a-Si–Sr–O–N (31.6 at.% Si, 7.9 at.% Sr, 39.3 at.% O and 21.2 at.% N) by ML-r2SCAN (remark: a learned potential made the glass) => predicted bandgap with tail states 3.4 eV
a-Ge28.4Ti2.7Al2.7O66.2 by ML-r2SCAN (remark: a learned potential made the glass) => predicted bandgap with tail states 3.7 eV
a-Si–Ta–O–N (18.8 at.% Si, 16 at.% Ta, 39.7 at.% O and 25.4 at.% N) by ML-HSE06 (remark: a learned potential made the glass) => predicted bandgap with tail states 3.2 eV
a-Mg–Si–Ti–O–N (21.4 at.% Mg, 18.9 at.% Si, 2.6 at.% Ti, 42.9 at.% O and 14.3 at.% N) by ML-HSE06 (remark: a learned potential made the glass) => predicted bandgap with tail states 3.8 eV
amorphous Si63Mg27La10 oxynitride with 38% N by ML-r2SCAN (remark: a learned potential made the glass) => predicted bandgap with tail states 3.3 eV
a-Si20.9La9.3Sr7.1O62.8 by ML-r2SCAN (remark: a learned potential made the glass) => predicted bandgap with tail states 4.5 eV
a-GaSiSeS (atomic ratio Ga:Si:Se:S = 12:8:5:75) by ML-r²SCAN+D3 (remark: a learned potential made the glass) => predicted gap without tail states 1.8 eV
a-La–Si–Y–Ti–O–N (21.3 at.% La, 10.6 at.% Si, 6.1 at.% Y, 2.9 at.% Ti, 40.7 at.% O and 18.3 at.% N) by ML-r2SCAN (remark: a learned potential made the glass) => predicted bandgap with tail states 2.8 eV
a-Si–Y–Ta–O–N (19.6 at.% Si, 9.5 at.% Y, 7.3 at.% Ta, 47.7 at.% O and 15.9 at.% N) by ML-HSE06 (remark: a learned potential made the glass) => predicted bandgap with tail states 4.0 eV
a-AsSbTeS (atomic ratio As:Sb:Te:S = 31:3:40:26) by ML-r²SCAN+D3 (remark: a learned potential made the glass) => predicted gap without tail states 1.2 eV
a-Ga–La–Sr–Y–O–N (17.8 at.% Ga, 11.3 at.% La, 10 at.% Sr, 4.3 at.% Y, 49.8 at.% O and 6.8 at.% N) by ML-r2SCAN (remark: a learned potential made the glass) => predicted bandgap with tail states 2.9 eV
a-Si16.8Mg11.7La7Al3.5O61 by ML-HSE06 (remark: a learned potential made the glass) => predicted bandgap with tail states 5.6 eV
amorphous Y38As29Mg20Ti13 oxide by ML-HSE06 (remark: a learned potential made the glass) => predicted bandgap with tail states 4.7 eV
amorphous Si61Ta34Mg5 oxide by ML-HSE06 (remark: a learned potential made the glass) => predicted bandgap with tail states 5.0 eV
a-Ge26.1Al5.9La2.8O65.2 by ML-HSE06 (remark: a learned potential made the glass) => predicted bandgap with tail states 4.8 eV
a-GaSiSeS (atomic ratio Ga:Si:Se:S = 13:9:34:44) by ML-HSE06 (remark: a learned potential made the glass) => predicted gap without tail states 2.2 eV
a-Al23Sc12.3Si3.2Sr1.2O60.4 by ML-HSE06 (remark: a learned potential made the glass) => predicted bandgap with tail states 5.4 eV
a-Mg24.5Si12.9Ti4.1O58.5 by ML-r2SCAN (remark: a learned potential made the glass) => predicted bandgap with tail states 3.4 eV
a-Al–Si–Ta–O–N (21 at.% Al, 10.9 at.% Si, 5.6 at.% Ta, 52.4 at.% O and 10 at.% N) by ML-HSE06 (remark: a learned potential made the glass) => predicted bandgap with tail states 4.2 eV
a-Si13.6Ti11.5La9.8O65 by ML-HSE06 (remark: a learned potential made the glass) => predicted bandgap with tail states 4.7 eV
a-GeSbTe (atomic ratio Ge:Sb:Te = 18:55:27) by ML-r²SCAN+D3 (remark: a learned potential made the glass) => predicted gap without tail states 0.9 eV
amorphous Ge54Ta38Mn8 oxide by ML-HSE06 (remark: a learned potential made the glass) => predicted bandgap with tail states 4.7 eV
a-GeSiS (atomic ratio Ge:Si:S = 11:11:78) by ML-r²SCAN+D3 (remark: a learned potential made the glass) => predicted gap without tail states 2.5 eV
GaSiAs amorphous alloy (atomic ratio Ga:Si:As = 78:6:16) by ML-r²SCAN+D3 (remark: a learned potential made the glass) => predicted gap without tail states 1.7 eV